The (0001) surface of La2Gd4Te3O3F6 (R-3m) (from the bulk band edges) was studied in ML-HSE06 hybrid DFT, where its IP equals 4.12 eV.
The (41-50) face of rubidium bromate (R3m) was studied in ML-r2SCAN+rVV10, where its IP equals 6.40 eV.
Within ML-r2SCAN meta-GGA, 43CaO-39SiO2-18MgO glass (mol%) (remark: a learned potential made the glass) is found to have an εs of 9.3.
ScTa6Sn6 (P6/mmm) was studied in ML-r2SCAN meta-GGA, where its free-carrier plasma frequency equals 2.46 eV.
CrFe5Ge3B2 (R-3m) was studied in ML-r2SCAN meta-GGA (remark: without LO-TO splitting), where its ω_max(Γ) equals 664 cm^-1.
RbCrP2Se3S4 (P-1) was studied in ML-r2SCAN+rVV10, where its hole mass equals 3.3 m₀.
Within ML-HSE06 hybrid DFT, amorphous As90Mg10 oxide (remark: a learned potential made the glass) is found to have a predicted gap with tail states of 4.32 eV.
Within ML-r2SCAN meta-GGA, a crystalline NbNiN2/a-HfO2 stack (remark: a learned potential made the glass; this method failed a lab check) is found to have a Φm,eff of 4.09 eV.
MnSi in contact with diamond(111) was studied in ML-r2SCAN with HSE06 band edges (remark: this method failed a lab check), where its Ec − EF at the interface equals 4.28 eV.
Rb3SF (Pm-3m) was studied in ML-r2SCAN+rVV10, where its hole mass equals 1.73 m₀.
Sc3In2Se6 (C2/m) was studied in ML-PBEsol+SOC, where its resistivity ρ at 300 K equals 65 μΩ·cm.
AmSbO4 (P2/c) was studied in ML-HSE06 hybrid DFT, where its predicted E_gap equals 2.67 eV.